Neural-network predictions for possibly hypothetical materials (not first-principles results)

Crystal & Symmetry & System & Method & Remark & Result \\
\hline
bcc Na (100) on a cubic GaN (110) substrate, lattice match 2 & - & - & ML-r2SCAN+rVV10 with HSE06 band edges & this method failed a lab check & Schottky barrier height for electrons 0.69 eV \\
B$_{13}$Be$_{2}$Co$_{3}$FeHf & No. 64 & - & ML-DFT-r2SCAN & - & free-carrier plasma frequency 2.42 eV \\
F & Cmce & (001) surface, from the bulk band edges & ML-DFT-r2SCAN & - & ionization potential (IP) 9.13 eV \\
RuS$_{4}$Ta & No. 31 & (110) facet & ML-r2SCAN+rVV10 & - & work function 5.88 eV \\
HLa$_{2}$LiO$_{3}$ & No. 71 & interstitial Ni atom (Ni$_{\mathrm{i}}$) & an ML model of the study of a defect (r2SCAN, against HSE06's band edges) & further charges may be stable & defect formation energy (DFE) with E$_{F}$ at the center of the band gap, under defect-favoring growth conditions 2.14 eV \\
Mn$_{5}$Zn$_{8}$ & No. 160 & neutral Zn vacancy (V$_{\mathrm{Zn}}$), Zn-rich limit & ML-DFT-r2SCAN & - & formation energy 0.67 eV \\
ReSi on Ga2AsSb(001) & - & - & ML-r2SCAN with HSE06 band edges & this method failed a lab check & Schottky barrier height for electrons 0.17 eV \\
C16H11AgN4O3 & P-1, triclinic & - & ML-r2SCAN+rVV10 & - & m$_{e}$* 5.8 mₑ \\
La$_{2}$NiS$_{5}$Zn & No. 130 & - & ML-DFT-HSE06 & - & estimated bandgap energy 1.90 eV \\
Bi$_{2}$F$_{11}$Sr & No. 72 & - & ML-DFT-r2SCAN & - & estimated bandgap energy 0.00 eV \\
BaGa$_{2}$HgTe$_{4}$ & No. 8 & - & ML-DFT-HSE06 & - & estimated bandgap energy 1.05 eV \\
Cr$_{2}$Se$_{7}$Si$_{3}$Te$_{3}$ & No. 137 & (100) facet & ML-DFT-r2SCAN & - & ionization potential (IP) 5.25 eV \\
AuMn$_{2}$NV & No. 123 & - & ML-DFT-r2SCAN & - & compression modulus 151 GPa \\
AlO$_{5}$ScTi & No. 9 & - & ML-DFT-r2SCAN & - & isotropic average of the lattice thermal conductivity tensor at 300 K without isotopic disorder (phonon Boltzmann equation, r2SCAN meta-GGA) 8.0 W m-1 K-1 \\
Sc$_{2}$SeSi$_{2}$ & No. 187 & (10$\bar{1}$1) facet & ML-r2SCAN+rVV10 & - & work function 3.84 eV \\
BaRaYSbO7 & C2 & at 300 K & ML-DFT-r2SCAN & - & isotopically pure lattice thermal conductivity 2.14 W m-1 K-1 \\
boron antimonide & No. 10 & - & ML-DFT-r2SCAN & - & direction-averaged coefficient of linear thermal expansion (CLTE) at 300 K 6.0 ppm/°C \\
LiAl5Sb5I & Pmn21, orthorhombic & - & ML-DFT-HSE06 & - & estimated bandgap energy 1.78 eV \\
Hg$_{3}$MgS$_{4}$ & No. 215 & - & ML-DFT-HSE06 & - & electronic part of the relative permittivity (ε$_{el}$) 6.42 \\
BaHf0.75Ge0.25O3/AgTaO3 on GdScO3(001) & - & - & an ML model of a dielectric-dependent hybrid with spin–orbit coupling & this method failed a lab check & electron barrier from BaHf$_{0.75}$Ge$_{0.25}$O$_{3}$ into AgTaO$_{3}$ -1.91 eV \\
Pt (111) contact to ML MoTe$_{2}$ & - & - & ML-r2SCAN+rVV10 & - & rigid work of separation 1.41 J m-2 \\
amorphous Fe51B44C5 & - & - & ML-DFT-r2SCAN & a learned potential made the glass & formation energy relative to the pure elements 0.03 eV atom⁻¹ \\
zinc orthotitanate & No. 95 & In substituting for Ti (In$_{\mathrm{Ti}}$), at the chemical potential limit most favorable to the defect & ML-r2SCAN with HSE06 band edges & further charges may be stable & ΔH$_{f}$ (E$_{F}$ = E$_{VBM}$ + E$_{g}$/2) 0.82 eV \\
orthorhombic IrGe (001)/cubic Li$_{2}$Te (111) junction & - & - & ML-r2SCAN+rVV10 & this method failed a lab check & work of separation (WoS) 0.73 J m-2 \\